Machine-learning estimates, not calculations

With ML-r2SCAN+rVV10, we obtain for hexagonal VP (10-10) on hexagonal AuSn (0001) a work of separation of 1.9 J/m².
Calculations on Fe(110) on Mo2N(101) (anti-anatase structure) with ML-r2SCAN+rVV10 (remark: this method has passed no lab check, and failed one on pairs that react) yield a work of separation of 3.9 J/m².